Estimated by a model fitted to DFT

Crystal  Theory  Remark  Work of separation [J m-2]
TaSe3(10-2) (P21/m) on a MgCu2(100) (Fd-3m) substrate  ML-r2SCAN+rVV10  -  1.46
PbI2(0001) (P63mc) [4H polytype] on a BiOBr(001) (P4/nmm) substrate  ML-r2SCAN+rVV10  -  0.19
Ti3InN(100) (Pm-3m) on a V2B3(010) (Cmcm) substrate  ML-r2SCAN+rVV10  -  6.6
Ca(100) (Fm-3m) on a SrO(100) (Fm-3m) substrate  ML-r2SCAN+rVV10  this method failed a lab check: work of separation  0.67
Cu3Au(100) (Pm-3m) on a Pd7Se2(10-1) (P21/c) substrate  ML-r2SCAN+rVV10  -  3.31
P-6m2 MoP(10-10) on F-43m TmNiSb(100)  ML-r2SCAN+rVV10  this method failed a lab check: work of separation  2.55
Co2MnSi(110) (Fm-3m) on a BaTe3(001) (P-421m) substrate  ML-r2SCAN+rVV10  this method failed a lab check: work of separation  1.55
Co(0001) on Ta2Si(112)  ML-r2SCAN+rVV10  this method has passed no lab check, and failed one on pairs that react  4.44
Au(110) (Fm-3m) on a Li3NbO4(100) (I-43m) substrate  ML-r2SCAN+rVV10  this method failed a lab check: work of separation  0.63
C2/m Al2O3(100) on F-43m LiAlGe(110)  ML-r2SCAN+rVV10  -  0.47
KI(100) (Fm-3m) on a TiS3(001) (P21/m) substrate  ML-r2SCAN+rVV10  -  0.24
LaRh(001) (Cmcm) on a BaTiO3(110) (P4mm) substrate  ML-r2SCAN+rVV10  this method failed a lab check: work of separation  1.79
Nb4N5(001) (I4/m) on a FeRh(100) (Pm-3m) substrate  ML-r2SCAN+rVV10  -  2.84
Cmcm YGe(001) on I4/mmm TaNi2(001)  ML-r2SCAN+rVV10  -  2.88
CoPt(100) (P4/mmm) on a Mo3B2(110) (P4/mbm) substrate  ML-r2SCAN+rVV10  -  5.03
CoSi2(111) (Fm-3m) on a VIr3(100) (Pm-3m) substrate  ML-r2SCAN+rVV10  -  4.75
I4/mcm W2B(001) on Fm-3m Ag(100)  ML-r2SCAN+rVV10  -  3.41
Pm-3n W(110) on R-3c GaF3(10-14)  ML-r2SCAN+rVV10  this method failed a lab check: work of separation  2.08
TbAs(100) (Fm-3m) on a SrTiN2(001) (P4/nmm) substrate  ML-r2SCAN+rVV10  this method failed a lab check: work of separation  0.66
LuPd(100) (Pm-3m) on a Ti6Ge5(010) (Ibam) substrate  ML-r2SCAN+rVV10  -  2.87
TbHg(111) (Pm-3m) on a CaI2(0001) (P-3m1) substrate  ML-r2SCAN+rVV10  this method failed a lab check: work of separation  0.47
Cmc21 MoP2(010) on P4/mmm MnPt(101)  ML-r2SCAN+rVV10  -  2.31
I41/a CaZnF4(001) on P-3m1 Tm2O2S(01-11)  ML-r2SCAN+rVV10  -  1.04
Fm-3m PtSn2(110) on P42/mnm TiO2(110)  ML-r2SCAN+rVV10  this method failed a lab check: work of separation  0.56
Pnnm FeAs2(001) on P63/mmc MgMoN2(10-10)  ML-r2SCAN+rVV10  -  2.07
Ni2Ge(101) (Pnma) on a BaS(100) (Fm-3m) substrate  ML-r2SCAN+rVV10  this method failed a lab check: work of separation  1.19
B(10-11) (R-3m) on a SiO2(101) (I-42d) substrate  ML-r2SCAN+rVV10  -  3.18
K2Se(111) (Fm-3m) on an AlPO4(0001) (P3121) substrate  ML-r2SCAN+rVV10  -  1.43
P6/mmm AlB2(0001) on P63/mmc Hf(0001)  ML-r2SCAN+rVV10  -  5.83
Y4C5(010) (Pbam) on a V(111) (Im-3m) substrate  ML-r2SCAN+rVV10  -  4.47
Ru(0001) (P63/mmc) on a BeSe(110) (F-43m) substrate  ML-r2SCAN+rVV10  this method failed a lab check: work of separation  1.56
Ia-3 Pr2O3(100) on Fm-3m BaTe(100)  ML-r2SCAN+rVV10  -  0.76